- monoclinic CaYRu2Al4 (Pm): ML-r²SCAN shear modulus μ 40 GPa
- crystalline Ti3MoN4 in contact with a-Al2O3, with 4.5 interfacial O atoms per nm²: ML-r²SCAN (remark: a learned potential made the glass; this method failed a lab check) effective work function 5.4 eV
- orthorhombic Ba2OsO3N (Immm): ML-HSE predicted E_gap 0.5 eV
- monoclinic LaRhWO6 (C2/m): ML-r2SCAN+U electronic contribution to the dielectric constant 5.4
- Al4SiO8 (C2/m), at 300 K: ML-r²SCAN isotopically pure κph 28 W/(m·K)
- orthorhombic Ta2CoNiB2 (Pmc21): ML-r²SCAN bulk modulus K 287 GPa
- monoclinic Fe4AlSiO8 (Cm): ML-HSE predicted E_gap 1.3 eV
- glassy Y22.6Si15.7O55N6.8: ML-r²SCAN (remark: a learned potential made the glass) formation energy -3.2 eV/atom
- orthorhombic TiFe4GePd12 (Imma): ML-r²SCAN Drude plasma energy ħΩ_p 3.3 eV
- monoclinic La3Co2C (C2/c): ML-r²SCAN shear modulus μ 17 GPa
- tetragonal Zr5Co2Ge(211) surface (I4/mcm): ML-r²SCAN γ_surf 1.8 J/m²
- triclinic Hf2Al18Co2AgPd2 (P1): ML-r²SCAN predicted E_gap 0.0 eV
- junction between Al0.625Ga0.375As0.9375P0.0625 and AlAs (substrate: GaAs(001)): ML-HSE06+SOC (remark: this method failed a lab check) Ev(first layer) - Ev(second layer) 0.2 eV
- glassy Si29Al12.4O22.2N36.3: ML-r2SCAN with HSE06's shift (remark: a learned potential made the glass; this method failed a lab check) predicted Eg (Tauc) 5.0 eV
- orthorhombic Nb3B4 (Immm): ML-r²SCAN Drude plasma energy ħΩ_p 5.8 eV
- orthorhombic Na9GdSiSb3S15 (Fmm2): ML-r²SCAN electronic contribution to the dielectric constant 4.7
- Cs4Au2BiP (Amm2): ML-r2SCAN+rVV10 shear modulus μ 7 GPa
- glassy Al20.3La10Zr8.1O61.6: ML-r2SCAN+rVV10 (remark: a learned potential made the glass) formation energy -3.5 eV/atom
- glassy Sr26.3Si13.8Mg3O56.9: ML-r²SCAN (remark: a learned potential made the glass) formation energy -3.2 eV/atom
- glassy GeSbSe (atomic ratio Ge:Sb:Se = 41:31:28): ML-r2SCAN+rVV10 (remark: a learned potential made the glass) formation energy 0.0 eV/atom
- monoclinic Ca(BrO3)2 (P21): ML-r2SCAN+rVV10 ΔEf -0.7 eV/atom
- Ga2SeS2 (Cc): ML-DD-RSH-CAM with spin-orbit coupling predicted E_gap 3.2 eV
- junction between GaAs and Al0.25Ga0.75As0.9375Sb0.0625 (substrate: InP(001)): ML-HSE06+SOC (remark: this method failed a lab check) Ec(second layer) - Ec(first layer) 0.2 eV
- tetragonal Ba2Al3Zn4In3P10 (P-42c): ML-r²SCAN r2SCAN-calculated ε_inf 10
- InSb(110)/LaCuO2(01-12): ML-r2SCAN+rVV10 with HSE06 band edges Ev(film) - Ev(substrate) 1.8 eV
- tetragonal Na2Hf3Nb3N8(111) surface (I4cm): ML-r²SCAN γ_surf 1.5 J/m²
- CaMg4O5 (I4/m): ML-r²SCAN effective hole mass 2.0 m₀
- tetragonal Co3Pd(001) surface (I4/mmm): ML-r²SCAN work function Φ 4.5 eV
- cubic Ba3SrAl8Zn2Ge6 (Pm-3): ML-r²SCAN bulk modulus K 57 GPa
- Sr2SiF8 (C2/m), interstitial Si: ML-HSE (remark: further charges may be stable) charge-state transition level (+/0) referenced to the VBM 6.1 eV
- monoclinic Ca3Cd6Se7S8 (C2): ML-G0W0 with spin-orbit coupling predicted E_gap 2.0 eV
- ThCl4(001)/SnO2(100), coincidence cell 2: ML-r2SCAN+rVV10 with HSE06 band edges Ev(film) - Ev(substrate) 0.9 eV